Predictions of a model fitted to DFT for materials that may not exist (not calculations).

Calculations on amorphous Sb27Te73 with ML-r2SCAN+rVV10 (remark: a learned potential made the glass) yield a formation energy of 0.04 eV/atom.
Calculations on amorphous Si0.5Hf0.44Ba0.06O0.795N0.764 with ML-r2SCAN+rVV10 (remark: a learned potential made the glass) yield a formation energy of -2.32 eV/atom.